A fitted model's guesses (not calculations)

Task: estimate the ML-DFT (r2SCAN) result for non-crystalline 37.6TiO2-37.6ZrO2-17.6Ta2O5-7.1GeO2 (mol%) (remark: a learned potential made the glass).
Answer: static dielectric constant 21.8

Task: estimate the ML-DFT (r2SCAN) result for rhombohedral Al2Cu3Ga (10-11) [R-3m].
Answer: work function 4.40 eV

Q: What does ML-r2SCAN+rVV10 with HSE06 band edges give for Ce_In in tetragonal AgCd2InSe4 [I-42m] (in the growth environment that most promotes this defect) (remark: further charges may be stable)?
A: The formation energy with Fermi level in mid gap is 1.63 eV.

Q: What does ML-DFT (r2SCAN) give for an isolated Y impurity in hexagonal Zr [P6_3/mmc]?
A: The heat of solution from its element is 0.35 eV.

Q: What does ML-r2SCAN with HSE06's shift give for non-crystalline B0.74Sc0.26O0.6N0.6 (remark: a learned potential made the glass; this method failed a lab check)?
A: The predicted Tauc gap is 4.33 eV.

Q: What does ML-r2SCAN+rVV10 give for triclinic C20H36N4O4P2S4 [P-1]?
A: The formation energy is -0.26 eV/atom.

Task: estimate the ML-DFT (r2SCAN) result for monoclinic BaSr3HfSnO7S [C2/m].
Answer: shear modulus 64 GPa

Task: estimate the ML-DFT (r2SCAN) result for Gd3Si5 on β-Ga2O3(001).
Answer: interface energy -2.11 J/m²

Q: What does ML-DFT (r2SCAN) give for amorphous Al72Hf28 oxynitride with 12% N (remark: a learned potential made the glass)?
A: The static dielectric constant is 12.0.

Q: What does ML-DFT (r2SCAN) give for rhombohedral Sr3Au7Si2 [R-3m]?
A: The predicted band gap is 0.00 eV.

Task: estimate the ML-DFT (r2SCAN) result for tetragonal Sr2Zn3As2O2 (110) [P4_2/mbc].
Answer: surface energy 0.77 J/m2

Task: estimate the ML-DFT (r2SCAN) result for monoclinic Ba8Fe5Co10RhS32 [C2].
Answer: bulk modulus 44.3 GPa